Hf2Nb5FeIr7 (P4mm) was studied in ML-DFT (r2SCAN), where its predicted band gap equals 0.00 eV.
Within ML-DFT (r2SCAN), Fe8Co24Te3C (Pmm2) (remark: without LO-TO splitting) is found to have a highest-frequency Γ mode without LO–TO splitting of 474 1/cm.
Within ML-r2SCAN+rVV10, amorphous Bi-Ge (21 at.% Ge, balance Bi) (remark: a learned potential made the glass) is found to have a modulus of elasticity of 29.6 GPa.
hexagonal SrCuAs(10-10) with a face-centered cubic Rh(100) overlayer was studied in ML-r2SCAN+rVV10 (remark: this method failed a lab check), where its work per unit area to separate the interface into two free surfaces equals 2.54 J m⁻².
Within an ML model of a dielectric-dependent hybrid with spin–orbit coupling, the Ba0.5Sr0.5TiO3/Ba0.5Sr0.5Hf0.25Ti0.75O3 heterojunction, coherently strained to (001)-oriented LaAl0.75Sc0.25O3 (remark: this method failed a lab check) is found to have a conduction band offset ΔE_c (positive if lower in Ba0.5Sr0.5TiO3) of -0.01 eV.
Within ML-r2SCAN with HSE06 band edges, a Nb substitutional on W (NbW) in NaW2O5(AsO4) (P212121) (in the growth that favours it most) (remark: further charges may be stable) is found to have a ΔH_f (E_F = E_VBM + E_g/2) of 1.53 eV.
Cs3RbAg4Te4 (R-3m) was studied in ML-r2SCAN+rVV10, where its valence-band hole effective mass equals 0.64 mₑ.
amorphous SiO2/HfO2 with an oxide layer of 75% Dy and 25% U was studied in ML-DFT (r2SCAN) (remark: a learned potential made the glass; this method failed a lab check; the HfO2 is largely crystalline), where its Vth change equals -0.263 V.
Hg2ScCr3S8 (R-3m) was studied in ML-r2SCAN and HSE06, where its static dielectric constant ε_0 equals 14.2.
Within ML-r2SCAN+rVV10, cubic PbTe(100) with a tetragonal PrOI(001) overlayer (remark: this method failed a lab check) is found to have a work per unit area to separate the interface into two free surfaces of 0.25 J m⁻².
Within ML-DFT (r2SCAN), SrCaAu10 (Pmmm) is found to have a ħω_p of 5.62 eV.
Sc8MnSiC3N3 (R3m) was studied in ML-DFT (r2SCAN), where its room-temperature resistivity equals 65 μΩ-cm.
LaYScHgO8 (P-1) was studied in ML-hybrid DFT (HSE06), where its predicted band gap equals 1.97 eV.
Within ML-r2SCAN+rVV10, Ag(001) on Si-ended V3Si(111) (A15 structure) (remark: this method failed a lab check) is found to have a reversible work per unit area to separate the interface into two free surfaces of 2.43 J m⁻².
Within ML-r2SCAN+rVV10 with HSE06 band edges, the hexagonal Mo2GaC(0001)/monoclinic Nb2O5(100) contact (remark: this method failed a lab check) is found to have a φ_Bn of 0.47 eV.
cubic GaSb(110) with a monoclinic As2Te3(100) overlayer was studied in ML-r2SCAN+rVV10 (remark: this method failed a lab check), where its work per unit area to separate the interface into two free surfaces equals 0.28 J m⁻².